Machine-learning estimates, not calculations

zincblende SiGe (space group F-43m, #216), cobalt at an interstitial site neighboring a manganese-for-germanium substitution (Co<sub>i</sub>–Mn<sub>Ge</sub>), alloy in an ordered configuration | ML-predicted HSE | pairing energy for E<sub>F</sub> at the VBM (isolated defects minus complex): 0.22 eV
o-HfO<sub>2</sub> (space group Pca2<sub>1</sub>, #29), iron at an interstitial site neighboring a strontium-for-hafnium substitution (Fe<sub>i</sub>–Sr<sub>Hf</sub>) | ML-HSE | pairing energy for Sr<sub>Hf</sub><sup>2-</sup> + Fe<sub>i</sub><sup>2+</sup> ⇌ (Sr<sub>Hf</sub>–Fe<sub>i</sub>)<sup>0</sup> (isolated defects minus complex): 1.14 eV
zincblende GaP, diffusion of gallium-site strontium via gallium vacancies, q = -4 | estimated r²SCAN | migration barrier: 2.4 eV
4H-SiC (space group P6<sub>3</sub>mc, #186), sulfur-for-carbon substitution neighboring a beryllium-for-carbon substitution (SC–BeC) | ML-HSE | pairing energy for neutral defects (isolated defects minus complex): 5.04 eV
tetragonal SnO, interstitial nitrogen (N<sub>i</sub>) diffusion, q = -3 | surrogate r²SCAN | migration barrier: 1.19 eV
alpha-Al2O3 (space group R-3c), N on O's site next to S on O's site | ML-predicted HSE (remark: shallow levels aren't counted) | (0/-) CTL above the VBM: 3.33 eV
zinc-blende GaAs (space group F-43m), Mo on Ga's site next to Sb on Ga's site | surrogate HSE | pairing energy for Mo<sub>Ga</sub><sup>0</sup> + Sb<sub>Ga</sub><sup>2+</sup> ⇌ (Mo<sub>Ga</sub>–Sb<sub>Ga</sub>)<sup>2+</sup> (isolated defects minus complex): 0.09 eV
wurtzite GaN, phosphorus-for-nitrogen substitution neighboring a barium-for-gallium substitution (PN–BaGa) | surrogate HSE (remark: shallow levels aren't counted) | (+/0) CTL above the VBM: 1 eV
β-Ga<sub>2</sub>O<sub>3</sub>, interstitial niobium (Nb<sub>i</sub>) diffusion, q = +5 | ML-HSE | migration barrier: 1.54 eV
HfZrO4 (space group Pc), Ca on Hf's site next to Cd on Hf's site, an ordered alloy | ML-predicted HSE | pairing energy for Ca<sub>Hf</sub><sup>0</sup> + Cd<sub>Hf</sub><sup>2-</sup> ⇌ (Ca<sub>Hf</sub>–Cd<sub>Hf</sub>)<sup>2-</sup> (isolated defects minus complex): 0.71 eV
diamond cubic Si, iron at an interstitial site neighboring substitutional bismuth (Fe<sub>i</sub>–Bi<sub>Si</sub>) | surrogate HSE | pairing energy for Bi<sub>Si</sub><sup>+</sup> + Fe<sub>i</sub><sup>0</sup> ⇌ (Bi<sub>Si</sub>–Fe<sub>i</sub>)<sup>+</sup> (isolated defects minus complex): 0.03 eV
rocksalt MgO, interstitial germanium (Ge<sub>i</sub>) diffusion, q = +4 | surrogate r²SCAN | migration barrier: 2.39 eV
wurtzite AlN, interstitial palladium (Pd<sub>i</sub>) diffusion, q = +1 | ML-estimated r²SCAN | migration barrier: 0.99 eV
β-Si<sub>3</sub>N<sub>4</sub>, hydrogen at an interstitial site neighboring a zirconium-for-silicon substitution (H<sub>i</sub>–Zr<sub>Si</sub>) | ML-HSE (remark: shallow levels aren't counted) | (-/2-) CTL above the VBM: 5.16 eV
diamond-cubic Ge, interstitial bromine (Br<sub>i</sub>) diffusion, q = -1 | estimated HSE | migration barrier: 1.23 eV
monoclinic ZrO2 (space group P21/c), Ge on Zr's site next to interstitial Na | surrogate HSE | pairing energy for E<sub>F</sub> at midgap (isolated defects minus complex): 0.53 eV
ZnTe (space group F-43m), Mg migration by the interstitial mechanism, zinc-blende, charge +2 | surrogate r²SCAN | migration barrier: 0.75 eV
cubic Y<sub>2</sub>O<sub>3</sub> (space group Ia-3, #206), oxygen-site vacancy neighboring a titanium-for-yttrium substitution (VO–TiY) | ML-predicted HSE | pairing energy for Ti<sub>Y</sub><sup>0</sup> + V<sub>O</sub><sup>0</sup> ⇌ (Ti<sub>Y</sub>–V<sub>O</sub>)<sup>0</sup> (isolated defects minus complex): 0.34 eV
tetragonal rutile SnO<sub>2</sub>, zinc-for-tin substitution neighboring a phosphorus-for-tin substitution (ZnSn–PSn) | surrogate HSE | pairing energy for P<sub>Sn</sub><sup>+</sup> + Zn<sub>Sn</sub><sup>+</sup> ⇌ (P<sub>Sn</sub>–Zn<sub>Sn</sub>)<sup>2+</sup> (isolated defects minus complex): 0.5 eV
α-quartz SiO<sub>2</sub>, niobium-for-silicon substitution neighboring a fluorine-for-oxygen substitution (NbSi–FO) | surrogate HSE | pairing energy for F<sub>O</sub><sup>+</sup> + Nb<sub>Si</sub><sup>+</sup> ⇌ (F<sub>O</sub>–Nb<sub>Si</sub>)<sup>2+</sup> (isolated defects minus complex): -0.48 eV
ZB InP, hydrogen at an interstitial site neighboring an aluminum-for-indium substitution (H<sub>i</sub>–Al<sub>In</sub>) | ML-estimated HSE | pairing energy for Al<sub>In</sub><sup>0</sup> + H<sub>i</sub><sup>+</sup> ⇌ (Al<sub>In</sub>–H<sub>i</sub>)<sup>+</sup> (isolated defects minus complex): 0.15 eV
zircon-type HfSiO<sub>4</sub>, interstitial arsenic (As<sub>i</sub>) diffusion, q = +1 | ML-r²SCAN | migration barrier: 0.63 eV
sphalerite (ZnS), sulfur-site vacancy neighboring an arsenic-for-zinc substitution (VS–AsZn) | ML-HSE | pairing energy for As<sub>Zn</sub><sup>+</sup> + V<sub>S</sub><sup>0</sup> ⇌ (As<sub>Zn</sub>–V<sub>S</sub>)<sup>+</sup> (isolated defects minus complex): 1.12 eV